NiPtO₂ in No. 166 was studied in ML-r2SCAN+U, where its current spin polarization equals 48 %. CaHfFe₂Si₂C in No. 8 was studied in ML-r2SCAN, where its current spin polarization equals 13 %. Within ML-r2SCAN, Sr₃LaCo₂Ru₆ in No. 186 is found to have a current spin polarization of 6 %. Al₂Si₁₂B₅Ru₁₀W₁₀ in No. 8 was studied in ML-r2SCAN, where its current spin polarization equals -1 %. Within ML-r2SCAN, Ba₇Ru₂Sn₂ in No. 44 is found to have a current spin polarization of -1 %. HgV₄Se₈ in No. 166 was studied in ML-r2SCAN, where its current spin polarization equals 14 %. Sc6Cu2Ni2SnSb2 in P3m1 was studied in ML-r2SCAN, where its current spin polarization equals 9 %. Nb₃Ir₅ in No. 65 was studied in ML-r2SCAN, where its current spin polarization equals 5 %. Sr2NiCdO6 in C2/m was studied in ML-r2SCAN+U, where its current spin polarization equals 59 %. Np6Mn2Zn3Ni6Au4 in P3m1 was studied in ML-r2SCAN, where its current spin polarization equals -15 %. Within ML-r2SCAN, Mn₃V₂Bi₂Rh in No. 99 is found to have a current spin polarization of 23 %. Within ML-r2SCAN, CrRuP in No. 189 is found to have a current spin polarization of 3 %.